Estimated by a model fitted to DFT

crystal  space group  case  theory  remark  result
alpha-quartz silicon(IV) oxide  -  O vacancy paired with interstitial vanadium  ML-estimated HSE06 hybrid DFT  -  binding energy of the complex (n-type limit, EF = Ec, > 0 is attractive) 1.28 eV
ZnS  -  interstitial Ba atom [+2], zinc-blende  surrogate r2SCAN  -  migration barrier 0.96 eV
diamond  -  1NN complex of Se occupying one C site with the K_i defect  ML-estimated HSE06  shallow levels aren't counted  location of ε(+1/0) above the valence band edge 4.74 eV
anatase TiO2  -  complex of the As_O substitutional defect and Ba substituting for Ti at nearest-neighbour separation  ML-predicted HSE06  shallow levels aren't counted  transition level above valence band (+3/+1) 2.52 eV
diamond cubic Si  Fd-3m  N_i defect directly beside Ag substituting for Si  ML-estimated HSE06  shallow levels aren't counted  transition level for 0/-1 relative to the VBM 0.78 eV
cubic Y2O3  Ia-3  Ge on Y's site next to Zn on Y's site  surrogate HSE06  -  binding energy (positive if they attract) (Ge_Y(+1) + Zn_Y(0) → Ge_Y–Zn_Y(+1)) 0.7 eV
monoclinic ZrO2  -  substitutional Ga on the O site directly beside one Ga atom in place of a host Zr atom  surrogate HSE06  -  complex binding energy, Ga_O(+1) + Ga_Zr(-1) → Ga_O–Ga_Zr(0) 1.94 eV
HfZrO4  Pc  substitutional In on the Hf site and O on the Hf sublattice side by side, an ordered alloy  ML-estimated HSE06  -  binding energy for In_Hf(-1) + O_Hf(+1) → In_Hf–O_Hf(0) 0.46 eV